ML estimates for known or invented materials.

Compound; Symmetry; System; Theory; Result
ZnSiF₆; R3̄; -; ML-r2SCAN meta-GGA; hole mass (along c) 4.6 m_e
Ga5As2PS3; Pmm2; (111) surface, from the bulk band edges; ML-HSE06 hybrid DFT; electron affinity 3.86 eV